Estimates for ideal, clean interfaces

Fm-3m NiSi2(111) on I41/amd Sn(101) by surrogate r2SCAN+rVV10 -> work of separation 1.44 J/m²
Li(110) on Ta3N5(110) (pseudobrookite structure) by surrogate r2SCAN+rVV10 (remark: this method failed its lab check) -> work of separation 1.67 J/m²